Predictions of a model fitted to DFT for possibly hypothetical materials.

compound  theory  work of adhesion W$_{adh}$ for rigid separation [J/m2]
monolayer GaTe on CoSi2(111)  ML-r2SCAN+rVV10  0.33
single-layer HfS$_{2}$/Rh(111) interface  ML-r2SCAN+rVV10  1.64
single-layer α-In$_{2}$Se$_{3}$ (tetrahedral In down)/Mg(0001) interface  ML-r2SCAN+rVV10  1.00
single-layer PdSe$_{2}$/Ta$_{2}$Se interface  ML-r2SCAN+rVV10  0.37